Approximate values from a learned model for possibly hypothetical materials

* Al0.5625Ga0.4375As0.3125Sb0.6875/In0.5Al0.25Ga0.25As on GaSb(110): ML-HSE06+SOC (remark: this method failed a lab check) valence band offset ΔEv (positive if lower in In0.5Al0.25Ga0.25As) 0.29 eV
* InxGa1−xAs (x = 0.6875)/In0.5Ga0.5As0.875P0.125 heterostructure on GaAs(001): ML-HSE06+SOC (remark: this method failed a lab check) valence band offset ΔEv (positive if lower in In0.5Ga0.5As0.875P0.125) 0.14 eV
* AlAs1−xSbx (x = 0.9375)/Al0.25Ga0.75As0.125Sb0.875 heterostructure on GaSb(110): ML-HSE06+SOC (remark: this method failed a lab check) valence band offset ΔEv (positive if lower in Al0.25Ga0.75As0.125Sb0.875) -0.32 eV
* In0.3125Al0.625Ga0.0625As/Al0.75Ga0.25As0.75P0.25 heterostructure on GaAs(001): ML-HSE06+SOC (remark: this method failed a lab check) valence band offset ΔEv (positive if lower in Al0.75Ga0.25As0.75P0.25) 0.29 eV
* InxGa1−xSb (x = 0.4375)/In0.25Al0.75As0.6875Sb0.3125 heterostructure on GaSb(001): ML-HSE06+SOC (remark: this method failed a lab check) valence band offset ΔEv (positive if lower in In0.25Al0.75As0.6875Sb0.3125) 0.68 eV
* InxGa1−xAs (x = 0.125)/GaAs1−xSbx (x = 0.0625) heterostructure on GaAs(001): ML-HSE06+SOC (remark: this method failed a lab check) valence band offset ΔEv (positive if lower in GaAs0.9375Sb0.0625) -0.06 eV
* AlAs/In0.25Al0.6875Ga0.0625As0.375P0.625 on Si(001): ML-HSE06+SOC (remark: this method failed a lab check) valence band offset ΔEv (positive if lower in In0.25Al0.6875Ga0.0625As0.375P0.625) 0.10 eV
* AlxGa1−xAs (x = 0.75)/Si0.28125Ge0.65625Sn0.0625 heterostructure on GaAs(110): ML-HSE06+SOC (remark: this method failed a lab check) valence band offset ΔEv (positive if lower in Si0.28125Ge0.65625Sn0.0625) -0.95 eV
* GaAs1−xPx (x = 0.1875)/Al0.4375Ga0.5625As0.75Sb0.25 heterostructure on GaAs(001): ML-HSE06+SOC (remark: this method failed a lab check) valence band offset ΔEv (positive if lower in Al0.4375Ga0.5625As0.75Sb0.25) -0.24 eV
* InxAl1−xP (x = 0.9375)/AlxGa1−xAs (x = 0.1875) heterostructure on In0.75Al0.25As(001): ML-HSE06+SOC (remark: this method failed a lab check) valence band offset ΔEv (positive if lower in Al0.1875Ga0.8125As) -0.51 eV
* Ge1−xSnx (x = 0.0625)/Si0.40625Ge0.53125Sn0.0625 heterostructure on Ge(110): ML-HSE06+SOC (remark: this method failed a lab check) valence band offset ΔEv (positive if lower in Si0.40625Ge0.53125Sn0.0625) 0.36 eV
* InxAl1−xAs (x = 0.5)/Hg0.375Mg0.625S0.9375Se0.0625 heterostructure on MgSe0.9375Te0.0625(001): ML-HSE06+SOC (remark: this method failed a lab check) valence band offset ΔEv (positive if lower in Hg0.375Mg0.625S0.9375Se0.0625) 1.11 eV